| Crystal | Space group | Theory | Resistivity times mean free path [×10⁻¹⁶ Ω m²] |
|---|---|---|---|
| LaAmTe₆ | Amm2, no. 38 | ML-r2SCAN+rVV10 | 20 |
| La10B2Cl15 | P-1 | ML-r2SCAN meta-GGA | 103 |
| La₇In₂₁ReSb₁₄Ru₃ | P2₁/m, no. 11 | ML-r2SCAN meta-GGA | 58 |
| Sr₄As₄Pd₄Pt | Fm-3m, no. 225 | ML-r2SCAN meta-GGA | 23 |
| YRu2Zr2B | P4/mmm | ML-r2SCAN meta-GGA | 19 |
| YbCuIn | P-62m, no. 189 | ML-r2SCAN meta-GGA | 14 |
| SrAl₁₃ | Pmmm, no. 47 | ML-r2SCAN meta-GGA | 11 |
| Zn2Pt2Ag7 | Pmm2 | ML-r2SCAN meta-GGA | 12 |
| Sr₃Cu₄Ga₇ | C2/m, no. 12 | ML-r2SCAN meta-GGA | 19 |
| Sc₅IrPd₆Au₄ | C222₁, no. 20 | ML-r2SCAN meta-GGA | 20 |
| Sc₄ZrN₂ | P3m1, no. 156 | ML-r2SCAN meta-GGA | 31 |
| Sr2Ag3ZnAu4 | P-4m2 | ML-r2SCAN meta-GGA | 17 |
| CaNi₂Li₁₀ | Fmmm, no. 69 | ML-r2SCAN meta-GGA | 16 |
| ZrMg₂ | Pnma, no. 62 | ML-r2SCAN meta-GGA | 27 |
| Sr₂Ca₅Al₂ | Cmce, no. 64 | ML-r2SCAN meta-GGA | 34 |
| Nb₂AgC | R-3m, no. 166 | ML-r2SCAN meta-GGA | 12 |